About these data: all values are estimated by a machine-learned model of the named method and are neither calculated nor measured. Some random noise has been added.

In surrogate HSE06, the attachment energy (one extra neutral interstitial joining a neutral cluster, positive if bound) associated with one Na atom in an interstitial position trapped by a cluster of two B substituted next to a vacancy in Si is 3.50 eV.
Result for an interstitial Hf atom held at a cluster of two Sb substituted next to a vacancy in Si (Fd-3m), surrogate HSE06 level, neutral-interstitial binding energy: 2.15 eV.
Modelling one N atom in an interstitial position held at a complex of one vacancy and two N on adjoining lattice sites in silicon with surrogate HSE06, one finds that the neutral-interstitial binding energy is about 3.3 eV.
Result for one W atom in an interstitial position and a substitutional La atom side by side in germanium, surrogate HSE06 level, neutral complex binding energy: 2.1 eV.
Q: What is the surrogate HSE06 pair binding energy (energy of the isolated neutral defects minus that of the neutral pair) for a single Ba atom replacing Si with one W atom in place of a host Si atom as its nearest neighbour in silicon? A: about 2.4 eV.
For a system consisting of Pd occupying one Si site in the first coordination shell of interstitial B in Si, the surrogate HSE06 neutral-pair binding energy (positive when the pair is more stable than its separate neutral parts) is 3.6 eV.
Property: overall binding energy; system: the vacancy-centred SbSn3V cluster in silicon (remark: all defects neutral); surrogate HSE06 value: 3.7 eV.
